ML-r2SCAN meta-GGA predicts that sodium copper trifluoride in P2₁/c has an effective mass of holes of 8.0 m0.
ML-r2SCAN+U gives CaBiCrO5 in P21/c an effective mass of holes of 6.9 m0.
ML-r2SCAN meta-GGA gives MgGd₂Al₂O₇ in I4/mmm an effective mass of holes of 1.54 m0.
ML-r2SCAN+rVV10 predicts that SrSi₄S₆ in P1 has an effective mass of holes of 1.18 m0.
ML-r2SCAN meta-GGA gives lead metatantalate in Pnma an effective mass of holes of 2.29 m0.
ML-r2SCAN+U+rVV10 predicts that Rb₃Mo₂H₉ in P6₃/mmc has an effective mass of holes of 29.2 m0.
ML-r2SCAN+rVV10 predicts that FrRb₂K₃Br₆ in C2/m has an effective mass of holes of 4.0 m0.
ML-r2SCAN meta-GGA predicts that Sb3S4F in P21/c has an effective mass of holes of 1.55 m0.